Rough figures, taken from calculations and perturbed at random

approximate HSE06 predicts that Sc substituting for Al next to Zr replacing an Al atom in wurtzite AlN (space group P63mc) has a complex binding energy for total charge +1 of -0.16 eV.
approximate HSE06 predicts that Ga substituting for Ge directly beside an extra O atom between lattice sites in germanium has an energy lowering upon pairing, Ga_Ge(-1) + O_i(0) → Ga_Ge–O_i(-1) of -0.18 eV.
approximate HSE06 gives a nearest-neighbor pair of nitrogen substituting for oxygen and carbon in place of one oxygen atom in α-Al2O3 a fixed-charge binding energy (q = -3) of -0.29 eV.
approximate HSE06 predicts that Be substituting for Ga with As on the N sublattice as its nearest neighbour in wurtzite GaN (remark: As_N–Be_Ga can rearrange into a lower defect) has a binding energy of the complex formed via As_N(+1) + Be_Ga(0) + h⁺ → As_N–Be_Ga(+2) of 2.2 eV.
approximate HSE06 gives Mg occupying one Ga site paired with substitutional O on the P site at nearest-neighbour distance in zinc-blende GaP a binding energy for Mg_Ga(-1) + O_P(-1) → Mg_Ga–O_P(-2) of 0.91 eV.
approximate HSE06 predicts that a Si atom occupying a Hf site paired with a vacancy on the Hf site in zircon-type HfSiO4 (remark: Si_Hf–v_Hf(-4) may not be converged; v_Hf(-4) may not be converged) has a binding energy (positive if they attract) (Si_Hf(0) + v_Hf(-4) → Si_Hf–v_Hf(-4)) of 3.15 eV.
approximate HSE06 predicts that N substituting for O in the first coordination shell of N substituting for O in rhombohedral LaAlO3 (remark: the host may rearrange around N_O(+2)) has an energy gain upon N_O(+2) + N_O(+2) → N_O–N_O(+4) of 3.52 eV.
approximate HSE06 predicts that F at an O site beside C on the O site in baddeleyite-type HfO2 has a binding energy for E_F pinned at the conduction band's bottom of 0.65 eV.
approximate HSE06 predicts that substitutional Nb on the Zr sublattice paired with Sc in place of one Zr atom in baddeleyite (ZrO2) has a pair binding energy (Nb_Zr(+1) + Sc_Zr(0) → Nb_Zr–Sc_Zr(+1)) of 0.23 eV.
approximate HSE06 gives the 1NN complex of interstitial H with the Sb_Si substitutional defect in diamond cubic Si (space group Fd-3m) a binding energy (attraction positive) for Sb_Si(+1) + H_i(-1) → Sb_Si–H_i(0) of 1.03 eV.
approximate HSE06 gives a complex of a C_N substitution and a H_i interstitial in β-Si3N4 (space group P63/m) a neutral-state association energy of 3.61 eV.
approximate HSE06 gives a La_Hf substitution next to the O vacancy in Hf0.5Zr0.5O2 in hafnia's polar orthorhombic form, with Hf and Zr in alternate (001) planes a binding energy (positive if they attract) (La_Hf(-1) + v_O(-1) → La_Hf–v_O(-2)) of 0.45 eV.
approximate HSE06 predicts that Y at a site normally held by Sn as a nearest neighbour of the V_O defect in litharge-type SnO (remark: Y_Sn–v_O(+1) has rearranged away from the named sites) has a binding energy associated with Y_Sn(+1) + v_O(0) → Y_Sn–v_O(+1) of 0.35 eV.
approximate HSE06 predicts that Ga in place of one Zn atom paired with a N_O substitution in wurtzite ZnO has an association energy for Ga_Zn(+1) + N_O(0) → Ga_Zn–N_O(+1) of -0.1 eV.
approximate HSE06 predicts that the 1NN complex of the As vacancy with one Te atom in place of a host As atom in CuAu-I ordered InGaAs2 (an ordered alloy) has a complex binding energy with E_F at the conduction band's bottom of 0.34 eV.
approximate HSE06 gives titanium replacing a silicon atom next to the carbon vacancy in 4H-SiC a binding energy for Ti_Si(0) + v_C(+1) → Ti_Si–v_C(+1) of 1.18 eV.
approximate HSE06 predicts that a complex of a vacant silicon site and interstitial hydrogen in α-quartz SiO2 has a binding energy, neutral complex from neutral partners of 4.89 eV.
approximate HSE06 predicts that a complex of O replacing a N atom and interstitial H in cubic BN has a fixed-charge binding energy for O_N(+1) + H_i(-1) → O_N–H_i(0) of 2.2 eV.
approximate HSE06 gives O on As's site next to Si on Ga's site in zinc-blende GaAs (remark: the host may rearrange around O_As(-1)) a binding energy (positive if they attract) (O_As(-1) + Si_Ga(+1) → O_As–Si_Ga(0)) of 1.07 eV.
approximate HSE06 predicts that a carbon vacancy beside substitutional arsenic on the carbon sublattice in C (space group Fd-3m) has a binding energy of the pair in charge state 0 of 7.25 eV.
approximate HSE06 predicts that the C_Si-P_Si pair in zinc-blende SiGe (an ordered alloy) (remark: C_Si–P_Si(+1) can rearrange into a lower defect; C_Si(0) can rearrange into a lower defect; P_Si(+1) can rearrange into a lower defect) has a binding energy with the Fermi level at the valence band's top of 0.3 eV.
approximate HSE06 predicts that Na on Ca's site next to Na on Ca's site in α-CaF2 has an energy gain upon Na_Ca(-1) + Na_Ca(-1) → Na_Ca–Na_Ca(-2) of -0.63 eV.
approximate HSE06 gives Hf at a site normally held by In paired with the V_In defect at nearest-neighbour distance in bixbyite In2O3 (space group Ia-3) a pair binding energy at total charge -2 of 1.63 eV.
approximate HSE06 gives the Ge_Ga-S_O pair in β-Ga2O3 a binding energy (positive if they attract) (Fermi level at the conduction band's bottom) of -0.4 eV.
approximate HSE06 predicts that the F_O-O_i complex in cubic Y2O3 (space group Ia-3) (remark: the host may rearrange around F_O–O_i(+1)) has an energy gain upon F_O(+1) + O_i(0) → F_O–O_i(+1) of 0.57 eV.
approximate HSE06 gives the nearest-neighbour pair of Si at a site normally held by In and the V_P defect in ZB InP a binding energy of the neutral pair of 0.5 eV.
approximate HSE06 gives a complex of Al replacing a Ga atom and Sn in place of one Ga atom in crystalline InGaZnO4, with Ga and Zn ordered in rows a neutral-state association energy of 0 eV.
approximate HSE06 gives nitrogen on the oxygen site beside a F_O substitution in rock-salt MgO a binding energy in the neutral charge state of 4.79 eV.
approximate HSE06 gives a complex of a single Zr atom replacing La and the F_O substitutional defect at nearest-neighbour separation in hexagonal La2O3 (remark: a level of F_O(0) may be missing; a level of Zr_La(0) may be missing) a binding energy of the neutral pair of 1.13 eV.
approximate HSE06 gives Te occupying one Sb site adjacent to a single Si atom replacing Sb in zinc-blende GaSb a neutral complex dissociation energy of 0.5 eV.
approximate HSE06 gives lanthanum substituting for strontium beside lanthanum on the strontium site in antiferrodistortive SrTiO3 (remark: sensitive to the host's soft mode; the perfect host can distort, which the reference lacks) a E_B (neutral) of 0.6 eV.